Task: estimate the ML-r2SCAN result for the CrHf/Al₂O₃ interface (remark: a learned potential made the glass).
Answer: unrelaxed work of separation 3.5 J/m²

Q: What does ML-r2SCAN give for the largely disordered Lu₃Nb/Al₂O₃ interface (remark: a learned potential made the glass)?
A: The unrelaxed work of separation is 4.7 J/m².

Task: estimate the ML-r2SCAN result for the NiZr/HfO₂ interface (remark: a learned potential made the glass).
Answer: unrelaxed work of separation 3.3 J/m²

Q: What does ML-r2SCAN give for the PtAu/Al₂O₃ interface (remark: a learned potential made the glass)?
A: The unrelaxed work of separation is 0.8 J/m².

Task: estimate the ML-r2SCAN result for the ReBa/HfSiO₄ interface (remark: a learned potential made the glass).
Answer: unrelaxed work of separation 2.1 J/m²

Q: What does ML-r2SCAN give for PdSc on amorphous ZrO2 (remark: a learned potential made the glass)?
A: The unrelaxed work of separation is 3.5 J/m².

Task: estimate the ML-r2SCAN result for the Mg₃Ru/HfO₂ interface (remark: a learned potential made the glass).
Answer: unrelaxed work of separation 1.9 J/m²

Q: What does ML-r2SCAN give for the CoCr/HfO₂ interface (remark: a learned potential made the glass)?
A: The unrelaxed work of separation is 2.6 J/m².